ML estimates for materials that may not exist (not first-principles results).

an ML model of the study of a defect (r²SCAN+rVV10, against HSE06's band edges, with one trapped carrier's self-interaction removed) gives Dy on Cd's site in Cd5Se4S (P3m1) (remark: further charges may be stable) a defect's formation energy in mid-gap, under the growth that favours it of 0.4 eV.
ML-r²SCAN+rVV10 predicts that Si and Te on each other's sites in LaSiTe (Pnma) (charge: 0) has an energy to exchange two nearby atoms of 1.6 eV.
ML-r²SCAN+rVV10 gives the (310) surface plane of Ba3GaSb (I4/m, No. 87) a surface energy of 0.5 J/m².
ML-hybrid DFT (HSE06) predicts that the (001) surface plane of CaCdTe2 (P-4m2, No. 115) (from the bulk band edges) has an ionization potential of 6.2 eV.
ML-DFT (r2SCAN) predicts that largely disordered BaMo deposited on ZrO2, interfacial oxygen 4.5 nm⁻² (remark: a learned potential made the glass; this method failed a lab check) has an effective work function of 3.4 eV.
ML-DFT (r2SCAN) predicts that amorphous tantalum silicon zirconium oxide (Ta0.74Si0.21Zr0.05O2.37) (remark: a learned potential made the glass) has a static dielectric constant of 14.
ML-r²SCAN+rVV10 gives amorphous Ta-Sc-O (cation ratio Ta:Sc = 90:10) (remark: a learned potential made the glass) a Young's modulus of 93 GPa.
ML-r²SCAN with HSE06 band edges predicts that chromium replacing cadmium in Be3CdSe4 (P-43m, No. 215) (remark: further charges may be stable) has a transition level above valence band (0/-1) of 2.3 eV.